ML estimates:

Within ML-r2SCAN, Ni2RhZn6 (space group P-3m1) is found to have a reflectivity (633 nm) of 57.9 %.
orthorhombic CH2O2 (space group Pna21, orthorhombic) was studied in ML-r²SCAN+rVV10 shifted to the HSE06 gap, where its maximum theoretical PV efficiency for a 0.5-micrometer-thick absorber (direct absorption only) equals 0.0 %.
cubic NaCs2P3O6S3 (space group P213, cubic) was studied in ML-r²SCAN shifted to the HSE06 gap, where its threshold energy for direct absorption of 1 per micrometer equals 5.70 eV.
Within ML-r²SCAN+rVV10, tetragonal CdZn9I10N3 (space group P41212, tetragonal) is found to have an energy separation between the two highest valence bands of 0.011 eV.
triclinic TiZr48Si15 (space group P1, triclinic) was studied in ML-r2SCAN, where its reflectivity (650 nm) equals 55.8 %.
monoclinic BaTlNaO3 (space group Cc, monoclinic) was studied in ML-r2SCAN, where its effective LO phonon energy ħω_LO equals 44.9 meV.
rhombohedral GaZn3La4 (space group R-3m, rhombohedral) was studied in ML-r2SCAN, where its maximum plasma frequency equals 3.42 eV.
Gd3Pd2CuIn3 (space group P3) was studied in ML-r2SCAN, where its Young's modulus of elasticity equals 94 GPa.